Estimates for ideal, clean interfaces

Task: estimate the ML-predicted r²SCAN+rVV10 result for I4/mmm TiAl3(101) on Fm-3m YH2(111).
Answer: work of separation 1.91 J/m²

Task: estimate the ML-predicted r²SCAN+rVV10 result for F-43m NiMnSb (100)/Cmcm Sr3Sn2O7 (100) (remark: this method failed a lab check: work of separation).
Answer: work of separation 1.77 J/m²

Task: estimate the ML-predicted r²SCAN+rVV10 result for C2/c SrGa4O7 (110)/R-3m RbLaO2 (10-14).
Answer: work of separation 1.47 J/m²

Task: estimate the ML-predicted r²SCAN+rVV10 result for Fm-3m PrN (100)/Pnma Sr3GeO (010).
Answer: work of separation 0.93 J/m²

Task: estimate the ML-predicted r²SCAN+rVV10 result for I-4 ZnIn2Te4 (001)/F-43m YNiSb (100).
Answer: work of separation 1.79 J/m²

Task: estimate the ML-predicted r²SCAN+rVV10 result for Cmc2_1 Zn2PN3 (100)/R-3c NaNO3 (10-11).
Answer: work of separation 0.59 J/m²

Task: estimate the ML-predicted r²SCAN+rVV10 result for Pb (001)/Mo-terminated SrMoO3 (001) (remark: this method has passed no lab check, and failed one on pairs that react).
Answer: work of separation 0.93 J/m²

Task: estimate the ML-predicted r²SCAN+rVV10 result for P4_2/mnm MoO2 (001)/Pm-3m Ca3PN (110) (remark: this method failed a lab check: work of separation).
Answer: work of separation 1.77 J/m²

Q: What does ML-predicted r²SCAN+rVV10 give for Fm-3m Au (111)/F-43m GaAs (111)B (remark: this method failed a lab check: work of separation)?
A: The work of separation is 1.79 J/m².

Task: estimate the ML-predicted r²SCAN+rVV10 result for Pm-3m TmIn3 (100)/F-43m BP (111)A (remark: this method failed a lab check: work of separation).
Answer: work of separation 2.26 J/m²

Q: What does ML-predicted r²SCAN+rVV10 give for P-4m2 HgCdTe2 (001) [zincblende (100)]/C2/m Al2O3 (100)?
A: The work of separation is 0.28 J/m².

Q: What does ML-predicted r²SCAN+rVV10 give for I4/mmm TaNi2 (001)/Pmmn Ag3Sn (001)?
A: The work of separation is 3.06 J/m².